Estimated by a model fitted to DFT

surrogate HSE06 predicts that a complex of substitutional W on the Hf sublattice and a missing Zr atom in Hf0.5Zr0.5O2 in hafnia's polar orthorhombic form, with Hf and Zr in alternate (001) planes has a binding energy of the neutral pair of 4.23 eV.

surrogate HSE06 predicts that the S_C-Ti_C pair in 4H-SiC has a binding energy for S_C(0) + Ti_C(-1) → S_C–Ti_C(-1) of 0.56 eV.

ML-HSE06 gives the La_Hf-O_i complex in monoclinic HfO2 a binding energy (positive if they attract) (Fermi level at the conduction band's bottom) of 0.17 eV.

surrogate HSE06 predicts that substitutional Cl on the O sublattice paired with Na on the Zr site in monoclinic ZrO2 in P21/c has a binding energy (positive if they attract) (Cl_O(+1) + Na_Zr(-1) → Cl_O–Na_Zr(0)) of 1.45 eV.

ML-estimated HSE06 gives substitutional Mg on the Sc sublattice next to Se on the O site in cubic Sc2O3 in Ia-3 a binding energy (positive if they attract) (Mg_Sc(-1) + Se_O(+2) → Mg_Sc–Se_O(+1)) of 1.29 eV.

ML-estimated HSE06 predicts that the first-neighbour pair formed by Sb substituting for Be and interstitial H in wurtzite BeO has a binding energy (Fermi level at the valence band's top) of -2.25 eV.

ML-HSE06 gives Mo at a site normally held by Ga paired with an interstitial Na atom at nearest-neighbour distance in β-Ga2O3 a binding energy (positive if they attract) (Fermi level at the conduction band's bottom) of 0.09 eV.

ML-HSE06 predicts that a nearest-neighbor pair of a zirconium atom occupying an aluminum site and a Br_O substitution in alpha-Al2O3 in R-3c has a binding energy (positive if they attract) (Br_O(+1) + Zr_Al(+1) → Br_O–Zr_Al(+2)) of -0.33 eV.